Estimates for ideal, clean interfaces

[ML-predicted r2SCAN+rVV10] Fd-3m ZrW2(100) on Fd-3m MgIn2S4(100) (remark: this method failed a lab check: work of separation): work of separation = 3.5 J/m2
[ML-predicted r2SCAN+rVV10] Co (111) (Fm-3m) grown on Nb₂B₃ (010) (Cmcm): work of separation = 4.4 J/m2
[ML-predicted r2SCAN+rVV10] W (110) (Im-3m) grown on ScNiBi (110) (F-43m) (remark: this method failed a lab check: work of separation): work of separation = 3.6 J/m2
[ML-predicted r2SCAN+rVV10] I4/m Hf5Te4(110) on I4/mmm Tb2O2Te(102) (remark: this method failed a lab check: work of separation): work of separation = 1.1 J/m2
[ML-predicted r2SCAN+rVV10] Fm-3m TaN(100) on Fm-3m Th(100): work of separation = 2.7 J/m2
[ML-predicted r2SCAN+rVV10] Cmc21 Ag2GeS3(100) on C2/c LuNbO4(110): work of separation = 0.6 J/m2
[ML-predicted r2SCAN+rVV10] NbTe₄ (110) (P4/mcc) grown on Al (100) (Fm-3m): work of separation = 0.7 J/m2
[ML-predicted r2SCAN+rVV10] CrBr₃ (0001) (R-3) grown on InPS₄ (100) (I-4): work of separation = 0.2 J/m2
[ML-predicted r2SCAN+rVV10] Ni₃Ge (110) (Pm-3m) grown on V₃Sb (100) (Pm-3n): work of separation = 4.8 J/m2
[ML-predicted r2SCAN+rVV10] P4/mmm FePt(001) on P-3m1 CaMg2N2(0001) (remark: this method failed a lab check: work of separation): work of separation = 1.3 J/m2
[ML-predicted r2SCAN+rVV10] P63/mmc Tc(0001) on C2/c Cu6Sn5(100): work of separation = 3.1 J/m2
[ML-predicted r2SCAN+rVV10] ThRh₃ (111) (Pm-3m) grown on SrHg (110) (Pm-3m): work of separation = 2.2 J/m2
[ML-predicted r2SCAN+rVV10] CaMg₂N₂ (0001) (P-3m1) grown on BP (111)B (F-43m): work of separation = 2.7 J/m2
[ML-predicted r2SCAN+rVV10] Mo₂B (211) (I4/mcm) grown on Sr₂Nb₅O₉ (001) (P4/mmm): work of separation = 2.1 J/m2
[ML-predicted r2SCAN+rVV10] Ti₃O (0001) (P-31c) grown on MoTe₂ (0001) (P6₃/mmc) (remark: this method failed a lab check: work of separation): work of separation = 1.9 J/m2
[ML-predicted r2SCAN+rVV10] Cd (10-10) (P6₃/mmc) grown on Sn₂S₃ (001) (Pnma) (remark: this method failed a lab check: work of separation): work of separation = 0.4 J/m2
[ML-predicted r2SCAN+rVV10] I41/amd Sn(100) on Fddd TiSi2(111): work of separation = 1.3 J/m2
[ML-predicted r2SCAN+rVV10] ScPdSb (110) (F-43m) grown on As₂Se₃ (010) (P2₁/c): work of separation = 1 J/m2
[ML-predicted r2SCAN+rVV10] LaPt₂ (100) (Fd-3m) grown on PtSe₂ (0001) (P-3m1): work of separation = 1.4 J/m2
[ML-predicted r2SCAN+rVV10] P-6m2 NbN(10-12) on Pm-3m SrMg(111): work of separation = 2.7 J/m2
[ML-predicted r2SCAN+rVV10] TaP (103) (I4₁md) grown on Nb₅B₆ (010) (Cmmm): work of separation = 4.5 J/m2
[ML-predicted r2SCAN+rVV10] PdTe (0001) (P6₃/mmc) grown on Ir (100) (Fm-3m): work of separation = 3.4 J/m2
[ML-predicted r2SCAN+rVV10] MoB₂ (01−12) covered by Re (0001) (remark: this method has passed no lab check, and failed one on pairs that react): work of separation = 4.3 J/m2
[ML-predicted r2SCAN+rVV10] Pnma MoO3(100) on P-3m1 Tm2O2S(0001): work of separation = 0.4 J/m2
[ML-predicted r2SCAN+rVV10] TmAu (110) (Pm-3m) grown on BaPbO₃ (121) (Imma) (remark: this method failed a lab check: work of separation): work of separation = 3.5 J/m2
[ML-predicted r2SCAN+rVV10] PtGe (001) (Pnma) grown on WC (11-20) (P-6m2): work of separation = 3 J/m2
[ML-predicted r2SCAN+rVV10] MgF₂ (100) covered by Nb (110) (remark: this method failed a lab check: a work of adhesion's change between two substrates): work of separation = 0.6 J/m2
[ML-predicted r2SCAN+rVV10] NdB₆ (111) (Pm-3m) grown on InP (110) (F-43m) (remark: this method failed a lab check: work of separation): work of separation = 0.9 J/m2
[ML-predicted r2SCAN+rVV10] Pa-3 PtP2(110) on Pm-3m BaSnO3(110): work of separation = 1.9 J/m2
[ML-predicted r2SCAN+rVV10] Ir(001) on V-ended V3Si(001) (A15 structure) (remark: this method has passed no lab check, and failed one on pairs that react): work of separation = 5.9 J/m2
[ML-predicted r2SCAN+rVV10] ZnSnP₂ (100) (I-42d) grown on BaSnO₃ (100) (Pm-3m): work of separation = 0.9 J/m2
[ML-predicted r2SCAN+rVV10] BaMoO₃ (100) (Pm-3m) grown on Zn₂SnO₄ (100) (Imma) [spinel (110)] (remark: this method failed a lab check: work of separation): work of separation = 1.8 J/m2